{"formula": "monoclinic CrSSe2", "sg": "Cm", "xc": "ML-r2SCAN+rVV10", "E_f [eV/atom]": -0.52}
{"formula": "monoclinic Pd5AuH4(100) surface", "sg": "C2/m", "xc": "ML-r2SCAN", "surface formation energy [J m-2]": 1.04}
{"formula": "TiO(SO4)", "sg": "P212121", "xc": "ML-r2SCAN", "shear modulus μ [GPa]": 40.6}
{"formula": "tetragonal Y9Pd2Ru6Pt", "sg": "I4mm", "xc": "ML-r2SCAN", "shear modulus μ [GPa]": 48.4}
{"formula": "amorphous Sb76Al13Zn11 oxide", "xc": "ML-r2SCAN+rVV10", "remark": "a learned potential made the glass", "formation energy relative to the pure elements [eV/atom]": -1.66}
{"formula": "interface of β-AlGaO3 with β-Al0.25In0.25Ga1.5O3 on β-Al0.75Ga1.25O3(010)", "xc": "an ML model of a dielectric-dependent hybrid+SOC", "remark": "this method failed a lab check", "valence band lineup (β-AlGaO3 measured from β-Al0.25In0.25Ga1.5O3) [eV]": -0.06}
{"formula": "amorphous Nb38Co35Si27 oxide", "xc": "ML-r2SCAN with HSE06's shift", "remark": "a learned potential made the glass; this method failed a lab check", "estimated optical gap E_opt from Tauc extrapolation [eV]": 4.26}
{"formula": "orthorhombic YAlO2S", "sg": "Cmc2_1", "case": "antisite S on the Al sublattice (S_Al)", "xc": "ML-r2SCAN with HSE06 band edges", "remark": "further charges may be stable", "ε(0/-1) − Ev [eV]": 1.75}